Neural-network predictions (not calculations).

compound & symmetry & functional & refractive index extrapolated to infinite wavelength \\
\hline
monoclinic Rh(NH$_3$)$_3$I$_3$ & No. 11 & ML-r²SCAN+rVV10 shifted to the HSE06 gap & 2.07 \\
monoclinic Li$_5$AlSi$_2$O$_8$ & No. 7 & ML-r²SCAN+rVV10 shifted to the HSE06 gap & 1.580 \\
triclinic calcium gold fluoride CaAuF$_5$ & No. 2 & ML-r²SCAN shifted to the HSE06 gap & 1.544 \\
monoclinic Ba2SrZrH2O4 & P21/c, monoclinic & ML-r²SCAN shifted to the HSE06 gap & 1.95 \\
rhombohedral potassium scandium gallium sulfide K$_2$ScGaS$_4$ & No. 166 & ML-r²SCAN+rVV10 shifted to the HSE06 gap & 2.27 \\
orthorhombic lead cadmium selenide Pb$_2$CdSe$_3$ & No. 62 & ML-r²SCAN+rVV10 shifted to the HSE06 gap & 3.35 \\
cubic rubidium barium cobalt hydride RbBaCoH$_6$ & No. 216 & ML-r²SCAN shifted to the HSE06 gap & 1.79 \\
orthorhombic C$_2$H$_8$NpCl$_2$N$_4$S$_2$ & No. 31 & ML-r²SCAN+rVV10 shifted to the HSE06 gap & 1.87 \\
Ru2H6CsNO4S2 & P21/c & ML-r²SCAN+rVV10 shifted to the HSE06 gap & 2.20 \\
hexagonal zinc titanium oxide Zn$_2$Ti$_3$O$_8$ & No. 186 & ML-r²SCAN shifted to the HSE06 gap & 2.19 \\
monoclinic K$_2$Zn$_2$PoO$_6$ & No. 12 & ML-r²SCAN shifted to the HSE06 gap & 1.87 \\
orthorhombic silver niobium molybdenum sulfide AgNbMoS$_4$ & No. 62 & ML-r²SCAN+rVV10 shifted to the HSE06 gap & 3.62 \\
rhombohedral Ba(BH$_3$)$_2$Br$_2$ & No. 166 & ML-r²SCAN+rVV10 shifted to the HSE06 gap & 1.72 \\
rhombohedral yttrium(III) fluoride (YF$_3$) & No. 148 & ML-r²SCAN+rVV10 shifted to the HSE06 gap & 1.468 \\
orthorhombic CsLi$_3$Th$_3$Tl$_3$CuTe$_{10}$ & No. 63 & ML-r²SCAN+rVV10 shifted to the HSE06 gap & 2.88 \\
rhombohedral Sc$_3$AsO$_6$ & No. 148 & ML-r²SCAN+rVV10 shifted to the HSE06 gap & 2.11 \\
CdMnGeO5 & C2/c & ML-r²SCAN+U shifted to the HSE06 gap & 2.20 \\
tetragonal Mn$_6$SnPo$_4$ & No. 139 & ML-r²SCAN+rVV10 shifted to the HSE06 gap & 3.44 \\
monoclinic Pb$_3$As$_2$(PO$_4$)$_4$ & No. 14 & ML-r²SCAN+U shifted to the HSE06 gap & 1.82 \\
cubic ordered RbHg$_{0.5}$Zn$_{0.5}$F$_3$ & No. 225 & ML-r²SCAN shifted to the HSE06 gap & 1.576 \\
BiMoO4(OH)2 & P-1 & ML-r²SCAN shifted to the HSE06 gap & 2.24 \\
monoclinic BaTaGe$_2$O$_7$ & No. 5 & ML-r²SCAN shifted to the HSE06 gap & 1.99 \\
triclinic Sc$_4$H$_{12}$N$_6$O$_3$ & No. 2 & ML-r²SCAN+rVV10 shifted to the HSE06 gap & 1.84 \\
Ge2PbCl8 & C2/m & ML-r²SCAN+rVV10 shifted to the HSE06 gap & 1.94 \\